Q: What does ML-r²SCAN give for non-crystalline Te₀.₆₂Ti₀.₃₈OxNy (N/(N+O) = 0.7) (remark: a learned potential made the glass)?
A: The static dielectric constant is 26.3.

Q: What does ML-r2SCAN with HSE06 band edges give for VP₄ deposited on c-BN(001) (remark: this method failed a lab check)?
A: The electron barrier is 3.03 eV.

Q: What does ML-r2SCAN+rVV10 give for Cu₂O(111) [Pn-3m] covered by RuAl(100) [Pm-3m] (remark: this method failed a lab check)?
A: The work of separation is 3.59 J/m².

Q: What does ML-r²SCAN give for W with Pt in solid solution (750 K)?
A: The free energy of segregation to grain boundaries is -1.72 eV.

Task: estimate the ML-HSE06 result for Sr3Co2WO9 in P-3m1.
Answer: electronic permittivity 5.30

Q: What does ML-r²SCAN give for Rb2Li3CuSeS2 in C2/m (temperature: 300)?
A: The mean lattice thermal conductivity with one isotope of each element at 300 K by the Boltzmann equation in r2SCAN is 1.52 W/(m K).

Q: What does ML-r²SCAN give for ZnCuTa₂ in P4mm?
A: The mean linear thermal expansion at 300 K is 9.6 ppm/K.

Task: estimate the ML-r2SCAN+rVV10, without spin-orbit coupling, over all directions result for SnCaS₃ in Pnma.
Answer: electron effective mass 0.69 m_e

Q: What does ML-r2SCAN+rVV10 give for K2SnO2 in P212121?
A: The shear modulus is 16.1 GPa.

Task: estimate the ML-r2SCAN+rVV10 result for the (1 0 2) face of InAg₂BTe₄ in I-42m.
Answer: ionization potential 5.17 eV

Q: What does ML-r2SCAN+rVV10 give for non-crystalline Ga₂O₃-In₂O₃-Ta₂O₅ (33 mol% In₂O₃ and 32 mol% Ta₂O₅, balance Ga₂O₃) (remark: a learned potential made the glass)?
A: The formation energy is -2.34 eV/atom.

Q: What does ML-r²SCAN give for Al₇TiLi₈Si₈ in F-43m?
A: The shear modulus is 47.1 GPa.

Task: estimate the ML-r²SCAN result for the (1 1 0) face of AgCu₄Hf in F-43m.
Answer: work function 4.52 eV

Q: What does ML-r²SCAN give for YGe deposited on AlP(001)?
A: The interface energy is -0.07 J/m².

Q: What does ML-r2SCAN+rVV10 give for bilayer OsSSe (remark: this method failed a lab check)?
A: The work of separation is 0.441 J/m².

Q: What does ML-r²SCAN give for YGeTe₃ in P2₁/c?
A: The static dielectric constant is 18.8.

Q: What does ML-r2SCAN+rVV10 give for Ag(111) [Fm-3m] covered by Ag(110) [Fm-3m] (remark: this method failed a lab check)?
A: The work of separation is 2.13 J/m².

Task: estimate the ML-r2SCAN+rVV10 result for HfCu₃CsSe₄ in P2.
Answer: shear modulus 15.1 GPa

Q: What does ML-r²SCAN give for AlScLi₄P₃N₃ in I4/mmm?
A: The resistivity at 300 K is 26.3 μΩ cm.

Task: estimate the ML-HSE06 with spin-orbit coupling result for Sn₈Hg₃S₁₆ in R3m.
Answer: predicted band gap 0.18 eV

Q: What does ML-r2SCAN+rVV10 give for non-crystalline Sn₀.₄Si₀.₃₂Ge₀.₂₈O₂ (remark: a learned potential made the glass)?
A: The formation energy is -2.06 eV/atom.

Task: estimate the ML-r2SCAN+rVV10 with HSE06 band edges result for P63/mmc C(0001) on C2/c VS4(11-1) (remark: this method failed a lab check).
Answer: electron barrier 0.73 eV

Task: estimate the ML-r2SCAN+rVV10 result for Hf2Fe2CoTcW2 in I4/mmm.
Answer: formation energy -0.11 eV/atom

Task: estimate the ML-r²SCAN result for the (1 0 0) face of AlPtP in F-43m.
Answer: work function 4.77 eV

Task: estimate the ML-r2SCAN+rVV10 result for non-crystalline Al₄₅Se₄₀Te₁₅ (remark: a learned potential made the glass).
Answer: Young's modulus 40.2 GPa

Q: What does ML-r2SCAN+rVV10 with HSE06 band edges give for Pm-3m ScAl3(100) on P-3m1 Mg3Nb6O11(11-20) (remark: this method failed a lab check)?
A: The electron barrier is 0.49 eV.

Q: What does ML-r²SCAN give for Zr₂MnC₃N₆ in C2/m?
A: The bulk modulus is 104 GPa.

Task: estimate the ML-r2SCANh result for Bi₂YLi₃Se₆ in C2/m.
Answer: static dielectric constant 51.7

Q: What does ML-r²SCAN give for YZn₂AsO₆ in Fm-3m?
A: The bulk modulus is 193 GPa.

Q: What does ML-r2SCAN+rVV10 with HSE06 band edges give for Ir(111) in contact with KMgF₃(110)?
A: The electron barrier is 4.09 eV.

Q: What does ML-r2SCAN+rVV10 give for non-crystalline Si₀.₆₇B₀.₁₉Al₀.₀₈Ca₀.₀₆OxNy (N/(N+O) = 0.47) (remark: a learned potential made the glass)?
A: The Young's modulus is 129 GPa.

Q: What does ML-HSE06 give for the (0 0 1) face of GaAlSb₂ in I-42d (from the bulk band edges)?
A: The ionization potential is 4.95 eV.